ML estimates for materials that may not exist.

[ML-DFT (r2SCAN)] RuSc₃SiSn₂Zr (P6₃/mmc): imaginary permittivity ε″ at 633 nm = 20
[ML-DFT (r2SCAN)] AlZnPt (P42/mnm): quasi-static Q_LSPR (−ε1/ε2) at 633 nm = 1.1
[ML-r2SCAN+rVV10 shifted to the HSE06 gap] Ag₃Ga₃GeSe₈ (P4̄): long-wavelength birefringence = 0.018
[ML-DFT (r2SCAN)] SrPdMg2Al (P-4m2): largest principal plasma frequency = 5.4 eV
[ML-DFT (r2SCAN)] Y7Sc6Te2S4 (R-3m): mean atomic volume = 25 Å³/atom
[ML-r2SCAN shifted to the HSE06 gap] CaSn(AsO4)2 (C2/c): direct-transition absorption coefficient α(589 nm) = 0 per μm
[ML-r2SCAN shifted to the HSE06 gap] Cs₃K₂O₁₀Pu₂Sr (P2₁): η_max of an ideal 0.5 μm thick solar cell (direct transitions only) = 6 %
[ML-r2SCAN+rVV10] La2CF2 (R-3m): highest zone-center longitudinal optical phonon frequency = 515 cm⁻¹
[ML-DFT (r2SCAN)] HfCaSn (P-62m): vibrational free energy at 50 K = 23 meV/atom
[ML-r2SCAN+rVV10 with HSE06 band edges] AgGaTe₃Zn (Cm), Al_{Zn}, optimal growth conditions for forming the defect (remark: further charges may be stable): E_form at the VBM (q = 0) = 1.0 eV
[ML-r2SCAN+rVV10] Ca₂₄H₅N₄P₅ (C2/m): elastic modulus (E) = 61 GPa
[ML-hybrid DFT (HSE06)] Ir₂Li (Fd3̄m): αe = 9 Å³ per formula unit
[ML-r2SCAN shifted to the HSE06 gap] CsCaPdF5 (Imma): direct absorption onset at α = 10 μm⁻¹ = 5.8 eV
[ML-DFT (r2SCAN)] MgO₆Sb₂ (P3̄1m): conduction-band effective mass parallel to the ab plane = 0.3 m₀
[ML-r2SCAN+rVV10] C₁₀H₄Cl₂P₄As₄ (P2₁/c): density of states effective mass for electrons = 3 m₀
[ML-DFT (r2SCAN)] PdPt2Sb2 (R-3m): Debye temp. = 206 K